Estimates, from a fitted model

# ML-estimated energy gap [electron volts]; ML-estimated volume per atom [Å³]; ML-estimated bulk modulus [GPa]; ML-estimated dielectric constant
CdS0.52Te0.48, 1.66 28.7 52 10.0
Na3Nb2CuSe12, 1.27 25.2 27.0 11.4
Zn(BH4)2, 6.80 10.37 12.9 4.31
Ca2NdNbO6, 3.94 13.54 137 28.5
Zn0.8Hg0.2S, 2.49 20.8 72 9.8
WS1.85O0.15, 2.04 17.70 59 11.3
Sn0.41Ge0.59S2, 3.07 25.1 19.6 8.8
Ga0.06Al1.94SnGeS6, 2.28 23.3 28.6 12.9
Cs3P2Br9, 2.71 35.2 12.0 9.7
Sr0.06Ba2.94Se1.06N0.97O0.05, 1.32 31.5 35.6 23.7
K3ErAl0.01Cl5.99, 6.58 30.7 17.4 6.0
RbYSe2, 3.23 30.2 39.3 10.5
CuSb2MoO7, 1.71 13.90 49.9 24.3
Ga0.3In0.7As0.76Sb0.24, 0.40 27.7 60 15.4
FeGeO2F4, 3.09 12.31 36.3 7.5
monoclinic HgGeO3 (space group No. 12), 3.05 13.01 102 11.1
Na0.2K1.8BaP2S6, 3.85 26.5 21.0 8.3
La0.96Fe0.5Ga0.5O3, 2.23 12.05 174 27.6
Na0.1K0.9AsSe2, 1.89 29.5 16.2 12.6
Tl0.94Na0.06Se, 0.90 28.3 26.1 32.7
Zn0.04B1.96O3, 5.38 9.60 58 4.86
BaLaAlO4, 5.92 14.99 111 18.9
NaAu(ClO3)4, 3.16 15.04 17.0 5.4
LiTi2S6, 0.99 18.67 42.9 23.6